Neural-network predictions for possibly hypothetical materials (not calculations):

We ran ML-hybrid DFT (HSE06) on a (010)-oriented surface of BiMnSe(PSe<sub>4</sub>) (No. 14) (from the bulk band edges) and found that its E<sub>vac</sub> − E<sub>VBM</sub> is 5.99 eV.
We ran ML-DFT (r2SCAN) on the SrMg(CO<sub>3</sub>)<sub>2</sub> (0001) surface (No. 150) (from the bulk band edges) and found that its E<sub>vac</sub> − E<sub>VBM</sub> is 5.60 eV.
We ran ML-hybrid DFT (HSE06) on the Tm<sub>3</sub>NbO<sub>7</sub> (-112) surface (No. 2) (from the bulk band edges) (remark: 4f levels left out) and found that its E<sub>vac</sub> − E<sub>VBM</sub> is 7.49 eV.
When the FrLi<sub>2</sub>P (100) surface (No. 59) (from the bulk band edges) is calculated with ML-r2SCAN+rVV10, the E<sub>vac</sub> − E<sub>VBM</sub> is 2.41 eV.
We ran ML-hybrid DFT (HSE06) on the Ca<sub>6</sub>Y<sub>2</sub>W<sub>3</sub>O<sub>18</sub> (10-17) surface (No. 166) (from the bulk band edges) and found that its E<sub>vac</sub> − E<sub>VBM</sub> is 6.68 eV.
When CsNa2PrSb2O6 (01-11) (P-3, No. 147) (from the bulk band edges) is calculated with ML-hybrid DFT (HSE06) (remark: 4f levels left out), the E<sub>vac</sub> − E<sub>VBM</sub> is 5.04 eV.
We ran ML-DFT (r2SCAN) on the Ca<sub>6</sub>CoO<sub>8</sub> (110) surface (No. 225) (from the bulk band edges) and found that its E<sub>vac</sub> − E<sub>VBM</sub> is 3.86 eV.
When the SiO<sub>2</sub> (101) surface (No. 136) (from the bulk band edges) is calculated with ML-hybrid DFT (HSE06), the E<sub>vac</sub> − E<sub>VBM</sub> is 9.24 eV.
We ran ML-DFT (r2SCAN) on the MgSiO<sub>3</sub> (001) surface (No. 2) (from the bulk band edges) and found that its E<sub>vac</sub> − E<sub>VBM</sub> is 7.54 eV.
When the CaAu<sub>2</sub>SnS<sub>4</sub> (010) surface (No. 23) (from the bulk band edges) is calculated with ML-hybrid DFT (HSE06), the E<sub>vac</sub> − E<sub>VBM</sub> is 6.19 eV.
When the O<sub>14</sub>H<sub>8</sub>AgPt<sub>5</sub> (110) surface (No. 15) (from the bulk band edges) is calculated with ML-hybrid DFT (HSE06), the E<sub>vac</sub> − E<sub>VBM</sub> is 6.36 eV.
When the Ca<sub>4</sub>P<sub>6</sub>O<sub>19</sub> (100) surface (No. 2) (from the bulk band edges) is calculated with ML-hybrid DFT (HSE06), the E<sub>vac</sub> − E<sub>VBM</sub> is 8.72 eV.
When the Gd<sub>2</sub>Al<sub>4</sub>O<sub>9</sub> (10-10) surface (No. 165) (from the bulk band edges) is calculated with ML-hybrid DFT (HSE06), the E<sub>vac</sub> − E<sub>VBM</sub> is 6.52 eV.
When the K<sub>2</sub>PdBr<sub>4</sub>Cl<sub>2</sub> (20-1) surface (No. 12) (from the bulk band edges) is calculated with ML-r2SCAN+rVV10, the E<sub>vac</sub> − E<sub>VBM</sub> is 6.60 eV.
We ran ML-hybrid DFT (HSE06) on the NiTiSnS<sub>3</sub> (113) surface (No. 11) (from the bulk band edges) and found that its E<sub>vac</sub> − E<sub>VBM</sub> is 5.18 eV.
When the La<sub>2</sub>Ti<sub>2</sub>O<sub>7</sub> (100) surface (No. 227) (from the bulk band edges) is calculated with ML-DFT (r2SCAN), the E<sub>vac</sub> − E<sub>VBM</sub> is 5.71 eV.
We ran ML-DFT (r2SCAN) on the (001) surface of Sc2(SeO3)(SeO4)(WO3) (P21/c) (from the bulk band edges) and found that its E<sub>vac</sub> − E<sub>VBM</sub> is 7.66 eV.
We ran ML-DFT (r2SCAN) on the RbLiMoO<sub>4</sub> (10-10) surface (No. 173) (from the bulk band edges) and found that its E<sub>vac</sub> − E<sub>VBM</sub> is 7.04 eV.
We ran ML-hybrid DFT (HSE06) on the (011) surface of Ra2LuTaO6 (Pm) (from the bulk band edges) and found that its E<sub>vac</sub> − E<sub>VBM</sub> is 4.79 eV.
When the HgGa<sub>2</sub>SiAs<sub>4</sub> (001) surface (No. 121) (from the bulk band edges) is calculated with ML-r2SCAN+rVV10, the E<sub>vac</sub> − E<sub>VBM</sub> is 4.87 eV.
When the (-111) surface of Li4SO5 (P-1) (from the bulk band edges) is calculated with ML-hybrid DFT (HSE06), the E<sub>vac</sub> − E<sub>VBM</sub> is 6.94 eV.
When the CdScIO<sub>6</sub> (10-12) surface (No. 163) (from the bulk band edges) is calculated with ML-hybrid DFT (HSE06), the E<sub>vac</sub> − E<sub>VBM</sub> is 8.69 eV.
When the ErLa(BO<sub>3</sub>)<sub>2</sub> (0001) surface (No. 148) (from the bulk band edges) is calculated with ML-DFT (r2SCAN) (remark: 4f levels left out), the E<sub>vac</sub> − E<sub>VBM</sub> is 4.99 eV.
When the (100) surface of CsAl3Se5 (C2/m) (from the bulk band edges) is calculated with ML-DFT (r2SCAN), the E<sub>vac</sub> − E<sub>VBM</sub> is 5.04 eV.
We ran ML-hybrid DFT (HSE06) on the Sr<sub>2</sub>Bi<sub>2</sub>S<sub>5</sub> (100) surface (No. 62) (from the bulk band edges) and found that its E<sub>vac</sub> − E<sub>VBM</sub> is 5.83 eV.
When the (0001) surface of Mn2HF3 (P-3m1) (from the bulk band edges) is calculated with ML-hybrid DFT (HSE06), the E<sub>vac</sub> − E<sub>VBM</sub> is 6.89 eV.
We ran ML-DFT (r2SCAN) on the Si<sub>2</sub>O<sub>3</sub>S (130) surface (No. 63) (from the bulk band edges) and found that its E<sub>vac</sub> − E<sub>VBM</sub> is 7.52 eV.
When the (001) surface of UB6O12 (Pc) (from the bulk band edges) is calculated with ML-r2SCAN+U, the E<sub>vac</sub> − E<sub>VBM</sub> is 8.45 eV.
When the MgTiO<sub>3</sub> (011) surface (No. 73) (from the bulk band edges) is calculated with ML-r2SCAN+U, the E<sub>vac</sub> − E<sub>VBM</sub> is 6.37 eV.
When the BiF<sub>5</sub> (110) surface (No. 57) (from the bulk band edges) is calculated with ML-hybrid DFT (HSE06), the E<sub>vac</sub> − E<sub>VBM</sub> is 11.99 eV.
When the (131) surface of LiCuNpSe3 (Cmcm) (from the bulk band edges) is calculated with ML-r2SCAN+rVV10, the E<sub>vac</sub> − E<sub>VBM</sub> is 5.19 eV.
When the Cd<sub>2</sub>ZnWO<sub>6</sub> (101) surface (No. 87) (from the bulk band edges) is calculated with ML-hybrid DFT (HSE06), the E<sub>vac</sub> − E<sub>VBM</sub> is 6.85 eV.